Estimated by a model fitted to DFT

## h-BN [P63/mmc], Al on B's site next to interstitial Cu
estimated HSE06 hybrid DFT results
remark: shallow levels aren't counted
transition level above valence band (+2/+1): 0.6 eV

## α-aluminum(III) oxide, pair made of a manganese-for-aluminum substitution and a carbon-for-oxygen substitution (Mn_Al–C_O)
estimated HSE06 hybrid DFT results
remark: shallow levels aren't counted
transition level above valence band (0/-1): 3.82 eV

## bixbyite diindium trioxide, pair made of a phosphorus-for-indium substitution and a lanthanum-for-indium substitution (P_In–La_In)
estimated HSE06 hybrid DFT results
remark: shallow levels aren't counted
transition level above valence band (+2/0): 2.53 eV

## alpha-quartz SiO2 [P3221], interstitial Fe next to interstitial N
ML-estimated HSE06 hybrid DFT results
remark: shallow levels aren't counted
transition level above valence band (+1/0): 3.67 eV

## hafnium zirconate [Pc], pair made of a lithium-for-hafnium substitution and a lanthanum-for-zirconium substitution (Li_Hf–La_Zr), atomically ordered alloy
ML-HSE06 hybrid DFT results
remark: shallow levels aren't counted
transition level above valence band (-1/-2): 1.49 eV

## wurtzite aluminium nitride, pair made of a lanthanum-for-aluminum substitution and a beryllium-for-aluminum substitution (La_Al–Be_Al)
ML-HSE06 hybrid DFT results
remark: shallow levels aren't counted
transition level above valence band (+2/+1): 0.11 eV

## zinc-blende gallium monoarsenide [F-43m], pair made of interstitial gallium and carbon at an interstitial site (Ga_i–C_i)
ML-predicted HSE06 hybrid DFT results
remark: shallow levels aren't counted
transition level above valence band (+2/+1): 0.3 eV

## monoclinic zirconium(IV) oxide [P21/c], pair made of a titanium-for-zirconium substitution and a silicon-for-oxygen substitution (Ti_Zr–Si_O)
ML-estimated HSE06 hybrid DFT results
remark: shallow levels aren't counted
transition level above valence band (-2/-3): 4.64 eV

## wurtzite zinc monoxide [P63mc], pair made of a phosphorus-for-zinc substitution and an aluminum-for-zinc substitution (P_Zn–Al_Zn)
ML-predicted HSE06 hybrid DFT results
remark: shallow levels aren't counted
transition level above valence band (+4/+2): 1.34 eV

## InGaZnO4 [P2/m], La on Zn's site next to N on O's site, an ordered alloy
ML-predicted HSE06 hybrid DFT results
remark: shallow levels aren't counted
transition level above valence band (+1/0): 1.45 eV

## hexagonal La2O3 [P-3m1], P on O's site next to interstitial N
ML-predicted HSE06 hybrid DFT results
remark: shallow levels aren't counted
transition level above valence band (+2/0): 2.86 eV

## diamond (carbon), pair made of sodium at an interstitial site and phosphorus on a lattice site (Na_i–P_C)
surrogate HSE06 hybrid DFT results
remark: shallow levels aren't counted
transition level above valence band (+2/+1): 3.24 eV